Neither calculated nor measured, every value below is a machine-learned model's estimate of what the named method would find. Some random noise has been added.

The surrogate r2SCAN+rVV10 result for the relaxed work of adhesion of Cu(001) in contact with HfSiO4(101) across an interface containing 0.39 ML of O (remark: this method failed a lab check: a work of adhesion's change between two substrates) is 1.16 J/m^2.
Going by surrogate HSE06 hybrid DFT, the pair binding energy (neutral defects, positive = bound) for As on N's site next to interstitial Hf in wurtzite AlN (P63mc) should be 0.7 eV.
The surrogate r2SCAN meta-GGA prediction for the dopant segregation energy (positive if the dopant prefers the semiconductor interior to every interface site) of substitutional Bi on the Si site at the interface of SiGe(001) with an overlayer of TiSi (remark: an idealized interface) is -1.1 eV.
Surrogate HSE06 hybrid DFT binding energy of the complex (> 0 is attractive) for neutral defects for a defect pair of silver at an interstitial site and ruthenium substituting for tin in cassiterite (SnO₂): about 2.2 eV.
The surrogate r2SCAN meta-GGA segregation energy (final minus initial energy as the dopant leaves the semiconductor interior for the best interface site) for B substituting for Ge at the plane of contact between Nb3Ge (A15) and Ge(111) (remark: an idealized interface) is -1.3 eV.
Density functional theory with surrogate r2SCAN meta-GGA puts the segregation energy (dopant energy at the best interface site minus that inside the semiconductor) for an interface between NbGe2 and Si(110) containing substitutional Sn on the Si site (remark: an idealized interface) at -0.5 eV.
Estimated binding energy (positive if they attract) (between neutral defects) for zinc at an interstitial site paired with calcium-site vanadium in fluorite CaF₂ (surrogate HSE06 hybrid DFT): 0.83 eV.
Surrogate r2SCAN+rVV10 predicts the separation energy per unit area (after relaxation, impurity kept on the side that minimizes the energy) for MgGa2O4(001) covered first with F at a dose of 3.6e14 cm^-2 and then with Ru(0001) (remark: this method failed a lab check: a work of adhesion's change between two substrates) to be about 0.69 J/m^2.
The predicted impurity-modified work of separation for NiAl(110) on MoSi2(001) with 1.1e15 atoms/cm² of N between them (remark: not checked against measurements), using surrogate r2SCAN meta-GGA, is about 2.6 J/m^2.
The short answer is that the surrogate HSE06 hybrid DFT total binding energy (neutral cluster relative to all its separate neutral parts, positive if bound) for the vacancy-dopant cluster InBe3V in Si-I is about 5.54 eV.
Surrogate r2SCAN meta-GGA bulk-to-interface transfer energy (dopant energy at the best interface site minus that in the semiconductor) for the S_i defect sitting between the NiSi film and the Ge(110) surface (remark: an idealized interface): -1.9 eV.
